Predictions of a model fitted to DFT for real and hypothetical materials (not first-principles results)

[ML-r2SCAN+U+rVV10] NaNiAl3Br12 (P21/c): estimated direct band gap = 2.8 eV